These calculated values have been blurred a little, so none is exact

formula  space group  system  functional  remark  result
HfO2  Pca21  La on Hf's site  approximate HSE06  -  transition level below conduction band (0/-1) 5.8 eV
monoclinic ZrO2  P21/c  C on O's site next to Nb on Zr's site  approximate HSE06  the host may rearrange around C_O–Nb_Zr(+5); C_O–Nb_Zr(+5) may not be converged; the host may rearrange around C_O(+4)  energy lowering upon pairing, C_O(+4) + Nb_Zr(+1) → C_O–Nb_Zr(+5) -0.61 eV